Surrogate-model predictions

Compound  Method  Remark  Interfacial work of separation [J/m²]
TiB(101)/YPO4(110)  estimated r2SCAN+rVV10  this method failed a lab check: work of separation  1.59
Fd-3m Pd13Te3(100) on P4/mmm CuAu(101)  estimated r2SCAN+rVV10  -  2.67
TiAl(101)–WB(110) interface  estimated r2SCAN+rVV10  this method has passed no lab check, and failed one on pairs that react  3.81
Ag2F(01-11)/Ti4O5(001)  estimated r2SCAN+rVV10  -  2.18
Os(0001) on LiTaO3(10−10) (lithium niobate structure)  estimated r2SCAN+rVV10  this method failed a lab check: a work of adhesion's change between two substrates  1.41
ZnSe(110)/Ge2ON2(100)  estimated r2SCAN+rVV10  -  1.74
Zr2Si(101)/In2Ge2O7(111)  estimated r2SCAN+rVV10  this method failed a lab check: work of separation  3.31
NbAs2(20-1)/Ta3Al2C(100)  estimated r2SCAN+rVV10  -  2.88
Nb5Te4(100)/Ti2C(110)  estimated r2SCAN+rVV10  -  2.26
Zr3Te(110)/RbLuO2(0001)  estimated r2SCAN+rVV10  this method failed a lab check: work of separation  0.39
SnTe(100)/RuSi(100)  estimated r2SCAN+rVV10  -  1.79
TaRu(111)/TiGa3(001)  estimated r2SCAN+rVV10  -  4.01